Estimated by a model fitted to DFT

ML-predicted r²SCAN+rVV10 predicts that Zr(0001) [P6₃/mmc]/AlF₃(0001) [R3̄c] (remark: this method failed a lab check: work of separation) has a work of separation W_sep of 1.63 J m⁻².
ML-predicted r²SCAN+rVV10 predicts that R-3m Ba3Nb2O8(0001) on P63mc AlN(10-10) has a work of separation W_sep of 1.74 J m⁻².
ML-predicted r²SCAN+rVV10 predicts that TiC(100) [Fm3̄m]/Bi₂GeTe₄(0001) [R3̄m] (remark: this method failed a lab check: work of separation) has a work of separation W_sep of 0.42 J m⁻².
ML-predicted r²SCAN+rVV10 gives CaZn₂P₂(0001) [P3̄m1]/Cu₂HgSiS₄(110) [Pmn2₁] a work of separation W_sep of 0.47 J m⁻².
ML-predicted r²SCAN+rVV10 gives Zr₃AlN(001) [Cmcm]/Sr₂NI(0001) [R3̄m] (remark: this method failed a lab check: work of separation) a work of separation W_sep of 0.48 J m⁻².
ML-predicted r²SCAN+rVV10 gives LaZn(111) [Pm3̄m]/SmSI(0001) [R3̄m] (remark: this method failed a lab check: work of separation) a work of separation W_sep of 0.95 J m⁻².
ML-predicted r²SCAN+rVV10 gives CoSn(202̄1) [P6/mmm]/HfW₂(111) [Fd3̄m] a work of separation W_sep of 4.39 J m⁻².
ML-predicted r²SCAN+rVV10 gives CuAlTe₂(001) [I4̄2d]/LaN(100) [Fm3̄m] a work of separation W_sep of 0.61 J m⁻².
ML-predicted r²SCAN+rVV10 predicts that V₂O₅(001) [P2₁/m]/Ga₂O₃(100) [C2/m] has a work of separation W_sep of 0.18 J m⁻².
ML-predicted r²SCAN+rVV10 gives Pbcn V2C(110) on Pnma Cd2GeAs4(001) (remark: this method failed a lab check: work of separation) a work of separation W_sep of 3.4 J m⁻².
ML-predicted r²SCAN+rVV10 gives Pt(111) [Fm3̄m]/MoP(0001) [P6̄m2] a work of separation W_sep of 5.43 J m⁻².
ML-predicted r²SCAN+rVV10 gives LiRhO₂(101̄4) [R3̄m]/TbNiSb(110) [F4̄3m] a work of separation W_sep of 2.49 J m⁻².